The following values are all machine-learning estimates of the named functional's results, rather than calculations or measurements. Some random noise has been added.

Based on ML-estimated HSE06, the binding energy (drop in energy from two distant neutral defects to one neutral pair) for the Li-on-Cd substitution adjacent to Sc at a site normally held by Cd in CdTe is estimated at about 1.76 eV.
Q: What is the ML-estimated r2SCAN dopant segregation energy for H at an interstitial site at the boundary between Si(001) and a film of V3Ge (relaxed from COD 1538974) (remark: an idealized interface)? A: -0.36 eV.
For a system consisting of the Au(001)/WO3(001) (monoclinic tungsten trioxide structure) interface with 9.2e14 atoms/cm² of C (remark: not checked against measurements), the ML-estimated r2SCAN relaxed work of separation is 0.2 J/m².
The value we adopt for the ML-estimated r2SCAN best-site segregation energy (interface minus semiconductor interior) of the NbIr/SiGe(001) heterointerface hosting B substituting for Si (remark: an idealized interface) is about -0.9 eV.
Here the interfacial dopant segregation energy for the Au interstitial located at the Si(111)/NbPt2 (relaxed from COD 1523673) boundary (remark: an idealized interface) is given by ML-estimated r2SCAN as -2.3 eV.
Density functional theory with ML-estimated r2SCAN puts the work of separation (relaxed, with the impurity staying on whichever surface gives the lower energy) for Os(0001) in contact with ZrO2-ended BaZrO3(001) (cubic perovskite structure) across an interface containing 6.6 atoms of Si per square nanometre (remark: not checked against measurements) at 1.0 J/m².
For the total neutral-cluster binding energy for the BSe3V cluster in silicon, the ML-estimated HSE06 value is 8.8 eV.
